A fitted model's guesses (not calculations).

the Co(0001)–monolayer BiOCl interface was studied in ML-r2SCAN+rVV10 with HSE06 band edges (remark: this method failed a lab check), where its electron barrier equals -0.31 eV.
Within ML-r2SCAN with HSE06's shift, a-Al–B–O–N (35.2 at.% Al, 10.5 at.% B, 25.5 at.% O and 28.8 at.% N) (remark: a learned potential made the glass; this method failed a lab check) is found to have a predicted Tauc gap of 4.57 eV.
Sc₈Y₃Au (C222) was studied in ML-r2SCAN, where its energy of formation equals -0.10 eV/atom.
Within ML-r2SCAN, TiSn₇O₁₆ (Cmmm) is found to have a mean lattice thermal conductivity with one isotope of each element at 300 K by the Boltzmann equation in r2SCAN of 27.8 W/(m K).
NaSrCu (P3̄m1) was studied in ML-r2SCAN, where its bulk modulus equals 12.8 GPa.
Within ML-r2SCAN+rVV10 with HSE06 band edges, a PdCu₃(100)/GdGaO₃(100) stack (remark: this method failed a lab check; 4f levels left out) is found to have an electron barrier of 2.33 eV.
a-Hf–Al–Y–Sc–O–N (23.1 at.% Hf, 9.2 at.% Al, 6 at.% Y, 1.6 at.% Sc, 37.9 at.% O and 22.3 at.% N) was studied in ML-r2SCAN+rVV10 (remark: a learned potential made the glass), where its formation energy equals -2.87 eV/atom.
Within ML-HSE06, Sr6Al7Sb9P2 (P21) is found to have a predicted band gap of 1.31 eV.
Within ML-DD-RSH-CAM, a Mg dopant on a Li site (MgLi) in Li₂PdO₂ (Immm) (remark: further charges may be stable) is found to have a transition level above valence band (+1/0) of 3.03 eV.
a Hf₃Te₂(001)/CaTiSiO₅(100) stack was studied in ML-r2SCAN+rVV10 with HSE06 band edges (remark: this method failed a lab check), where its electron barrier equals 0.83 eV.
Within ML-HSE06, a Cr dopant on a H site (CrH) in H₂Se₁₂Cl₄O₂₇ (P1̄) (remark: further charges may be stable) is found to have a transition level above valence band (0/-1) of 3.02 eV.
Within ML-HSE06, Sn₂H₇IN₆ (I4̄) is found to have a predicted band gap of 3.42 eV.